Learned estimates of DFT results for possibly hypothetical materials:

Task: estimate the ML-r²SCAN+rVV10 with HSE06 band edges result for Fe(110)/α-In2Se3 monolayer (tetrahedral In down) (remark: this method failed a lab check).
Answer: n-SBH 0.36 eV

Task: estimate the ML-r2SCAN result for LaIr2P [P6222, no. 180].
Answer: estimated energy band gap 0.00 eV